Q: What does ML-r²SCAN+rVV10 give for a SrO(100)/ScAlO3(100) junction (remark: this method failed a lab check)?
A: The interfacial work of separation is 1.02 J/m^2.

Q: What does ML-r²SCAN+rVV10 give for a CoSi(100)/SiO2(100) (I-42d) junction (remark: this method failed a lab check)?
A: The interfacial work of separation is 1.87 J/m^2.

Task: estimate the ML-r²SCAN+rVV10 result for a LaB6(111)/ThOS(001) junction (remark: this method failed a lab check).
Answer: interfacial work of separation 0.67 J/m^2

Q: What does ML-r²SCAN+rVV10 give for an InSe(0001) (P6_3/mmc)/cubic La2O3(110) junction (remark: this method failed a lab check)?
A: The interfacial work of separation is 0.30 J/m^2.

Task: estimate the ML-r²SCAN+rVV10 result for a Nb5Se4(110)/Sr3Ti2O7(001) junction, fit 2 (remark: this method failed a lab check).
Answer: interfacial work of separation 0.79 J/m^2

Task: estimate the ML-r²SCAN+rVV10 result for a BaNiF6(11-20)/YAg(100) junction, fit 4 (remark: this method failed a lab check).
Answer: interfacial work of separation 5.17 J/m^2

Q: What does ML-r²SCAN+rVV10 give for P4/mmm TiAl(110) on Immm Rb2PtS2(001) (remark: this method failed a lab check)?
A: The interfacial work of separation is 0.39 J/m^2.

Q: What does ML-r²SCAN+rVV10 give for Fm-3m LiF(100) on F-43m SiC(110) (remark: this method failed a lab check)?
A: The interfacial work of separation is 0.81 J/m^2.

Task: estimate the ML-r²SCAN+rVV10 result for Pnma TiSi(001) on 4H SiC(11-20) (remark: this method failed a lab check).
Answer: interfacial work of separation 2.67 J/m^2

Q: What does ML-r²SCAN+rVV10 give for a V3Si(100)/AlGaAs2(001) [zincblende (100)] junction (remark: this method failed a lab check)?
A: The interfacial work of separation is 2.59 J/m^2.

Task: estimate the ML-r²SCAN+rVV10 result for a Cu2HgGeS4(110)/NbO2(100) junction (remark: this method failed a lab check).
Answer: interfacial work of separation 0.85 J/m^2

Q: What does ML-r²SCAN+rVV10 give for a Fe3Al2Si3(001)/Bi4Sn3O12(110) (I-43d) junction (remark: this method failed a lab check)?
A: The interfacial work of separation is 2.60 J/m^2.

Q: What does ML-r²SCAN+rVV10 give for I4/mcm Mo5Si3(110) on F-43m NbFeSb(110) (remark: this method failed a lab check)?
A: The interfacial work of separation is 3.89 J/m^2.

Q: What does ML-r²SCAN+rVV10 give for Fm-3m CaF2(111) on P2/c ScTaO4(110) (remark: this method failed a lab check)?
A: The interfacial work of separation is 1.10 J/m^2.

Q: What does ML-r²SCAN+rVV10 give for an AlGa3N4(010) [wurtzite (11-20)]/Ba2OTe(001) junction (remark: this method failed a lab check)?
A: The interfacial work of separation is 0.64 J/m^2.

Q: What does ML-r²SCAN+rVV10 give for P-3m1 HfSe2(0001) on C2/m NbAs2(001) (remark: this method failed a lab check)?
A: The interfacial work of separation is 1.12 J/m^2.